# Surrogate-model predictions for materials that may not exist

With ML-r2SCAN+rVV10, we obtain for the La-Au-Bi compound LaAuBi in P-6m2, hexagonal a shear modulus of 27.6 GPa.

Calculations on In0.875Ga0.125As/Hg0.375Mg0.625Se on Cd0.125Mg0.875Se(001) with ML-HSE06+SOC (remark: this method failed a lab check) yield a valence band discontinuity ΔE<sub>v</sub> (positive if higher in the first layer) of 0.98 eV.

Calculations on GeS monolayer supported on TaSe<sub>2</sub> with ML-r2SCAN+rVV10 with HSE06 band edges (remark: this method failed a lab check) yield an n-SBH of 2.13 eV.

With ML-DFT-HSE06, we obtain for Mg2Cu in Pnma an estimated band gap of 0.00 eV.

Calculations on the interface between Sb (0001) and KCl (110) with ML-r2SCAN+rVV10 with HSE06 band edges yield an n-SBH of 3.51 eV.

Calculations on Sr<sub>3</sub>Pt<sub>7</sub>As<sub>2</sub> (strontium platinum arsenide) in R-3m, rhombohedral with ML-DFT-r2SCAN yield an unscreened plasma frequency of 3.25 eV.

With ML-r2SCAN with HSE06 band edges, we obtain for chromium replacing arsenic (Cr<sub>As</sub>) in As1 Mg2 P3 Si2 in C2, monoclinic (remark: further charges may be stable) a (1+/0) level relative to the valence band maximum of 0.50 eV.

Calculations on the interface between Pd (001) and baddeleyite-type HfO<sub>2</sub> (−111) with ML-r2SCAN+rVV10 with HSE06 band edges yield an n-SBH of 2.56 eV.

With ML-r2SCAN+U, we obtain for SrBa<sub>2</sub>F<sub>6</sub> (strontium barium fluoride) in Pc, monoclinic a m<sub>h</sub>* of 10.8 m_e.

With ML-DFT-r2SCAN, we obtain for the (010) surface of Ca-Sn compound Ca<sub>3</sub>Sn<sub>13</sub> in Amm2, orthorhombic a work function of 3.88 eV.

With ML-DFT-r2SCAN, we obtain for Ti<sub>25</sub>N<sub>26</sub> (titanium nitride) in R-3m, rhombohedral a heat of formation of -1.90 eV per atom.

With ML-DFT-r2SCAN, we obtain for the (11-20) surface of Cr<sub>9</sub>Si<sub>7</sub> (chromium silicide) in P312, trigonal a work function of 4.70 eV.